Surrogate-model predictions

Compound  Space group  Case  Functional  Remark  Transition level above valence band (+3/+2) [eV]
monoclinic HfO2  No. 14  Ti substituting for Hf complexed with Cu in an interstitial position  ML-estimated HSE06 hybrid DFT  shallow levels aren't counted  0.71